formula & method & remark & estimated optical gap E$_{opt}$ from Tauc extrapolation [eV] \\
\hline
amorphous Bi$_{2}$O$_{3}$–Al$_{2}$O$_{3}$–GeO$_{2}$ (55.8 mol% Bi$_{2}$O$_{3}$, 36.5 mol% Al$_{2}$O$_{3}$, 7.7 mol% GeO$_{2}$) & ML-r2SCAN with HSE06's shift & a learned potential made the glass; this method failed a lab check & 3.5 \\
amorphous K$_{2}$O–Nb$_{2}$O$_{5}$–SiO$_{2}$–La$_{2}$O$_{3}$ (65.7 mol% K$_{2}$O, 16.7 mol% Nb$_{2}$O$_{5}$, 14.8 mol% SiO$_{2}$, 2.8 mol% La$_{2}$O$_{3}$) & ML-r2SCAN with HSE06's shift & a learned potential made the glass; this method failed a lab check & 4.4 \\
amorphous Nb$_{2}$O$_{5}$–SrO (62.6 mol% Nb$_{2}$O$_{5}$, 37.4 mol% SrO) & ML-r2SCAN with HSE06's shift & a learned potential made the glass; this method failed a lab check & 4.3 \\
amorphous B$_{2}$O$_{3}$–GeO$_{2}$–P$_{2}$O$_{5}$ (54.2 mol% B$_{2}$O$_{3}$, 33.3 mol% GeO$_{2}$, 12.5 mol% P$_{2}$O$_{5}$) & ML-r2SCAN with HSE06's shift & a learned potential made the glass; this method failed a lab check & 6.2 \\
amorphous ZrO$_{2}$–SnO$_{2}$–WO$_{3}$ (70 mol% ZrO$_{2}$, 16 mol% SnO$_{2}$, 14 mol% WO$_{3}$) & ML-r2SCAN with HSE06's shift & a learned potential made the glass; this method failed a lab check & 4.2 \\
amorphous Hf$_{0.63}$Zr$_{0.37}$O$_{1.58}$N$_{0.28}$ & ML-r2SCAN with HSE06's shift & a learned potential made the glass; this method failed a lab check & 3.9 \\
amorphous Si60B23Al17 oxynitride with 8% N & ML-r2SCAN with HSE06's shift & a learned potential made the glass; this method failed a lab check & 6.6 \\
amorphous GeO$_{2}$–Ta$_{2}$O$_{5}$ (72.6 mol% GeO$_{2}$, 27.4 mol% Ta$_{2}$O$_{5}$) & ML-r2SCAN with HSE06's shift & a learned potential made the glass; this method failed a lab check & 5.0 \\
amorphous Ge$_{15}$Se$_{15}$S$_{70}$ (at.%) & ML-r2SCAN with HSE06's shift & a learned potential made the glass; this method failed a lab check & 2.2 \\
amorphous Al$_{2}$O$_{3}$–Nb$_{2}$O$_{5}$ (82 mol% Al$_{2}$O$_{3}$, 18 mol% Nb$_{2}$O$_{5}$) & ML-r2SCAN with HSE06's shift & a learned potential made the glass; this method failed a lab check & 4.5 \\
amorphous As$_{6}$Sb$_{49}$Se$_{45}$ (at.%) & ML-r2SCAN with HSE06's shift & a learned potential made the glass; this method failed a lab check & 0.8 \\
amorphous B$_{2}$O$_{3}$–HfO$_{2}$–SiO$_{2}$–GeO$_{2}$ (18.3 mol% B$_{2}$O$_{3}$, 30.8 mol% HfO$_{2}$, 29.6 mol% SiO$_{2}$, 21.3 mol% GeO$_{2}$) & ML-r2SCAN with HSE06's shift & a learned potential made the glass; this method failed a lab check & 5.9 \\